Estimates for ideal, clean interfaces

Compound; Functional; Remark; Work of separation W_sep [J/m^2]
Fd-3m HfMo2(100) on P4/nmm NdSF(001); estimated r2SCAN+rVV10; this method failed a lab check: work of separation; 2.38
ScTe (10-10) on Fe (111); estimated r2SCAN+rVV10; -; 2.06
Nb3Te4 (10-10) on HfB2 (11-20); estimated r2SCAN+rVV10; -; 2.66
CaAg (111) on CoGe (100); estimated r2SCAN+rVV10; -; 2.43
Nb3Si2 (100) on Ba3As2O8 (0001); estimated r2SCAN+rVV10; this method failed a lab check: work of separation; 1.04
Fm-3m Ac(100) on Pm-3m VRh3(100); estimated r2SCAN+rVV10; -; 3.28
SrSn (010) on Mn3Ga (001); estimated r2SCAN+rVV10; -; 1.34
NaF (100) on TaRuSb (110); estimated r2SCAN+rVV10; -; 0.73